# Values estimated by a neural network for possibly hypothetical materials

non-crystalline Y<sub>0.54</sub>Ta<sub>0.4</sub>Hf<sub>0.06</sub>O<sub>1.93</sub> by ML-r2SCAN+rVV10 (remark: a learned potential made the glass) → formation energy -3.55 eV per atom
non-crystalline silicon aluminum oxynitride (Si<sub>0.87</sub>Al<sub>0.13</sub>O<sub>0.544</sub>N<sub>0.927</sub>) by ML-DFT-r2SCAN (remark: a learned potential made the glass) → total dielectric constant (electronic + ionic) 7.37
In0.375Al0.625N/In0.25Al0.75N on GaN(0001) by ML-HSE06 + spin-orbit coupling (remark: this method failed a lab check) → CBO (In<sub>0.25</sub>Al<sub>0.75</sub>N relative to In<sub>0.375</sub>Al<sub>0.625</sub>N) 0.48 eV
orthorhombic ZnMg<sub>2</sub>O<sub>3</sub> [No. 36], F<sub>O</sub> defect by ML-DFT-HSE06 (remark: further charges may be stable) → donor level (+/0) above E<sub>v</sub> 4.19 eV